ML estimates for materials that may not exist (not calculations).

ML-DFT (r2SCAN) run on Be3 Ir1 Pd2 (P4/mmm) finished: room-temperature resistivity = 4.8 μΩ·cm
ML-DFT (r2SCAN) run on Fe2 Pt5 Rh1 (Pbam) finished: room-temperature resistivity = 11.8 μΩ·cm
ML-DFT (r2SCAN) run on Ge3Ga (Pnma) finished: room-temperature resistivity = 38.8 μΩ·cm
ML-DFT-PBEsol run on Cu4 La1 Si2 (Cmmm) finished: room-temperature resistivity = 10.8 μΩ·cm